trigonal NH₄LaCl₄ (P3̄1m, No. 162), (0001)-oriented surface, from the bulk band edges by ML-DFT (r2SCAN) => ionisation energy 8.09 eV
monoclinic K₂SbB₃O₈ (P2₁/c, No. 14), (102̄)-oriented surface, from the bulk band edges by ML-DFT (r2SCAN) => ionisation energy 6.23 eV
tetragonal CdCuCs₂Br₆ (I4/mmm, No. 139), (103)-oriented surface, from the bulk band edges by ML-hybrid DFT (HSE06) => ionisation energy 7.04 eV
CdTiO3 (Pnma), (001) surface, from the bulk band edges by ML-DFT (r2SCAN) => ionisation energy 6.57 eV
polar orthorhombic ZrO₂, (210)-oriented surface, from the bulk band edges by ML-hybrid DFT (HSE06) => ionisation energy 7.43 eV
monoclinic MnAsS₃ (C2/m, No. 12), (001)-oriented surface, from the bulk band edges by ML-r²SCAN+rVV10 => ionisation energy 6.01 eV
monoclinic ZrZnK₂Se₄ (Cm, No. 8), (110)-oriented surface, from the bulk band edges by ML-r²SCAN+rVV10 => ionisation energy 4.29 eV
trigonal Nb₂SrO₆ (P3̄1m, No. 162), (0001)-oriented surface, from the bulk band edges by ML-DFT (r2SCAN) => ionisation energy 5.21 eV
tetragonal CuSrPoF (P4/nmm, No. 129), (100)-oriented surface, from the bulk band edges by ML-DFT (r2SCAN) => ionisation energy 3.39 eV
LaLuO3 (Pnma), (101) surface, from the bulk band edges by ML-DFT (r2SCAN) => ionisation energy 4.60 eV
rhombohedral FeCuO₂ (R3̄m, No. 166), (011̄8)-oriented surface, from the bulk band edges by ML-hybrid DFT (HSE06) => ionisation energy 5.56 eV
tetragonal NbHfBiO₆ (P4₂nm, No. 102), (100)-oriented surface, from the bulk band edges by ML-hybrid DFT (HSE06) => ionisation energy 7.18 eV
Zr7TiO16 (P-1), (01-1) surface, from the bulk band edges by ML-DFT (r2SCAN) => ionisation energy 6.72 eV
trigonal BaSiWO₆ (P312, No. 149), (112̄0)-oriented surface, from the bulk band edges by ML-DFT (r2SCAN) => ionisation energy 7.41 eV
triclinic CaTh₄As₆O₂₄ (P1, No. 1), (011̄)-oriented surface, from the bulk band edges by ML-hybrid DFT (HSE06) => ionisation energy 8.63 eV
rhombohedral CaRa₄S₅ (R3̄m, No. 166), (101̄7)-oriented surface, from the bulk band edges by ML-hybrid DFT (HSE06) => ionisation energy 4.76 eV
tetragonal In₅AgS₈ (P4̄2m, No. 111), (101)-oriented surface, from the bulk band edges by ML-r²SCAN+rVV10 => ionisation energy 6.12 eV
tetragonal Nb₃Hg₂KO₁₀ (P4/mmm, No. 123), (101)-oriented surface, from the bulk band edges by ML-hybrid DFT (HSE06) => ionisation energy 6.92 eV
orthorhombic Cu₂MgO₃ (Cmmm, No. 65), (001)-oriented surface, from the bulk band edges by ML-hybrid DFT (HSE06) => ionisation energy 4.54 eV
Sr3Al3N5 (P-1), (100) surface, from the bulk band edges by ML-hybrid DFT (HSE06) => ionisation energy 2.89 eV
monoclinic Sn₃Sr₂O₈ (C2/m, No. 12), (311̄)-oriented surface, from the bulk band edges by ML-hybrid DFT (HSE06) => ionisation energy 7.45 eV
Eu2OSe (I-42d), (102) surface, from the bulk band edges by ML-DFT (r2SCAN) => ionisation energy 2.40 eV
Na4TeO5 (P-1), (1-13) surface, from the bulk band edges by ML-hybrid DFT (HSE06) => ionisation energy 6.16 eV
monoclinic CuHfP₂O₈ (P2₁/m, No. 11), (101̄)-oriented surface, from the bulk band edges by ML-hybrid DFT (HSE06) => ionisation energy 8.81 eV
monoclinic TiLiO₂F (C2/m, No. 12), (001)-oriented surface, from the bulk band edges by ML-hybrid DFT (HSE06) => ionisation energy 8.02 eV
TlNbMo2O8 (Cm), (010) surface, from the bulk band edges by ML-hybrid DFT (HSE06) => ionisation energy 6.54 eV
Cs2PtCl6 (Fm-3m), (100) surface, from the bulk band edges by ML-hybrid DFT (HSE06) => ionisation energy 6.57 eV
orthorhombic La₂O₃ (Pnma, No. 62), (101)-oriented surface, from the bulk band edges by ML-hybrid DFT (HSE06) => ionisation energy 5.43 eV
tetragonal Mn₂Ba₂OSe₂F₂ (I4/mmm, No. 139), (103)-oriented surface, from the bulk band edges by ML-hybrid DFT (HSE06) => ionisation energy 4.26 eV
rhombohedral Cr₂SrCs₂O₈ (R3̄m, No. 166), (0001)-oriented surface, from the bulk band edges by ML-DFT (r2SCAN) => ionisation energy 5.13 eV
hexagonal VCuLa₃S₇ (P6₃, No. 173), (112̄0)-oriented surface, from the bulk band edges by ML-hybrid DFT (HSE06) => ionisation energy 4.15 eV
NiZr(AsO4)2 (I-4m2), (100) surface, from the bulk band edges by ML-DFT (r2SCAN) => ionisation energy 8.14 eV